# Output of a DFT surrogate for possibly hypothetical materials (not calculations)

compound	space group	case	method	remark	result
ZnNiScO4 (zinc nickel scandium oxide)	C2/c, #15	-	ML-DFT-HSE06	-	electronic permittivity 4.88
interface between crystalline Ni3Ti and a-ZrO2	-	-	ML-DFT-r2SCAN	a learned potential made the glass; this method failed a lab check	effective work function 3.95 eV
non-crystalline Si27.9Al7.9O57.9N6.4	-	-	ML-DFT-r2SCAN	a learned potential made the glass	formation energy -2.71 eV/atom
Mg2HfSiAs4	I-4	-	ML-r²SCAN and r²SCAN+rVV10	-	electronic permittivity 8.7
Zn2V2O7 (zinc pyrovanadate)	P-1, #2	-	ML-DFT-r2SCAN	-	static dielectric constant 15.4
non-crystalline Si21.3Al6.9Ta6.2O59.7N5.9	-	-	ML-DFT-r2SCAN	a learned potential made the glass	predicted gap with tail states 3.14 eV
LiCoSiO4	Imma, #74	-	ML-r²SCAN+U	-	shear modulus 126 GPa
4H-SiC(000-1)/CaGe2 interface	-	-	ML-DFT-r2SCAN	-	interface energy 1.47 J/m²
PbSn on amorphous Al2O3	-	-	ML-DFT-r2SCAN	a learned potential made the glass; this method failed a lab check	effective work function 4.20 eV
GaN(0001)/Ca5Si3 interface	-	-	ML-r²SCAN with HSE06 band edges	this method failed a lab check	electron barrier 0.67 eV
CuNi2SiO6	R3, #146	-	ML-DFT-HSE06	-	predicted band gap 0.69 eV
monolayer SnO on TaC(100)	-	-	ML-r²SCAN+rVV10	-	unrelaxed work of separation 0.74 J/m²
La6Ag5In	Cmmm	-	ML-DFT-r2SCAN	-	formation energy -0.32 eV per atom
SrCN2(01-12) (R-3m)/Ba2In2O5(100) (Ima2) heterointerface	-	-	ML-r²SCAN+rVV10 with HSE06 band edges	-	valence offset (film less substrate) -0.53 eV
Ba3Sc3RhClO6F5	P2_1/c, #14	-	ML-DFT-r2SCAN	-	hole mass 9.3 m_e
Y6Hf6Sc4Si9N30(10-14)	R-3c, #167	from the bulk band edges	ML-DFT-r2SCAN	-	ionization potential 4.43 eV
W3C2 (tungsten carbide)	C2/m, #12	-	ML-r²SCAN+rVV10	-	bulk modulus 349 GPa
non-crystalline germanium-arsenic-tellurium-selenium (28 at.% Ge, 10 at.% As, 19 at.% Te and 43 at.% Se)	-	-	ML-r²SCAN with HSE06's shift	a learned potential made the glass; this method failed a lab check	predicted Tauc gap 1.06 eV
SnSeS	P3m1, #156	aluminum atom occupying a tin lattice site (Al_Sn)	ML-r²SCAN+rVV10 with HSE06 band edges	further charges may be stable	transition level above valence band (0/-1) 0.57 eV
NbPd3(001) (I4/mmm) contact on HfS2(0001) (P-3m1)	-	-	ML-r²SCAN+rVV10 with HSE06 band edges	this method failed a lab check	electron barrier 0.24 eV
TiGe4O10	P-1	Ge and Ti on each other's sites, charge: 0	ML-DFT-r2SCAN	-	energy to exchange two nearby atoms -0.11 eV
intermetallic V6PdPt	I422, #97	interchange of one Pt atom and one Pd atom, charge: 0	ML-DFT-r2SCAN	-	energy to exchange two nearby atoms -0.08 eV
non-crystalline Al38.3Ti3.8O43.4N14.5	-	-	ML-DFT-r2SCAN	a learned potential made the glass	predicted gap with tail states 2.43 eV
Na3GaTiO5 (sodium gallium titanium oxide)	Pna2_1, #33	-	ML-DFT-r2SCAN	-	bulk modulus 65 GPa